ML-r2SCAN+rVV10 with HSE06 band edges predicts that the CaBr₂(110)/BaSnO₃(110) heterointerface has a valence band discontinuity ΔE_v (positive if higher in CaBr₂) of 0.62 eV.
ML-r2SCAN+rVV10 with HSE06 band edges gives the NaRhO₂(0001)/CaBr₂(010) heterointerface a valence band discontinuity ΔE_v (positive if higher in NaRhO₂) of 4.12 eV.
ML-r2SCAN+rVV10 with HSE06 band edges predicts that R-3m KNdS2(10-14) on Pm-3m BaSnO3(100) (remark: 4f levels left out) has a valence band discontinuity ΔE_v (positive if higher in KNdS₂) of 1.69 eV.
ML-r2SCAN+rVV10 with HSE06 band edges predicts that P42/mnm ZnF2(101) on Pnnm FeAs2(010) has a valence band discontinuity ΔE_v (positive if higher in ZnF₂) of -3.70 eV.
ML-r2SCAN+rVV10 with HSE06 band edges gives the ScNiSb(100)/YCuS₂(100) heterointerface a valence band discontinuity ΔE_v (positive if higher in ScNiSb) of 1.82 eV.
ML-r2SCAN+rVV10 with HSE06 band edges predicts that Pbca HfO2(010) on Pmn21 Cu2ZnSiS4(010) has a valence band discontinuity ΔE_v (positive if higher in HfO₂) of -2.79 eV.
ML-r2SCAN+rVV10 with HSE06 band edges gives the CuBS₂(103)/cubic GeTe(110) heterointerface a valence band discontinuity ΔE_v (positive if higher in CuBS₂) of -1.14 eV.
ML-r2SCAN+rVV10 with HSE06 band edges predicts that Fm-3m HfO2(111) on Fm-3m Cs2TeCl6(100) has a valence band discontinuity ΔE_v (positive if higher in HfO₂) of -1.23 eV.
ML-r2SCAN+rVV10 with HSE06 band edges gives F-43m ZnS(100) on P63/mmc WSe2(0001) a valence band discontinuity ΔE_v (positive if higher in ZnS) of -0.41 eV.
ML-r2SCAN+rVV10 with HSE06 band edges predicts that P-3m1 Mg3Sb2(0001) on P42/mnm TiO2(110) has a valence band discontinuity ΔE_v (positive if higher in Mg₃Sb₂) of 3.21 eV.
ML-r2SCAN+rVV10 with HSE06 band edges predicts that Pbcm PbO(100) on Pnma SrCaSn(100), fit 2 has a valence band discontinuity ΔE_v (positive if higher in PbO) of -2.82 eV.
ML-r2SCAN+rVV10 with HSE06 band edges gives the CrN(100)/Cu₂HgSiTe₄(001) heterointerface a valence band discontinuity ΔE_v (positive if higher in CrN) of -0.45 eV.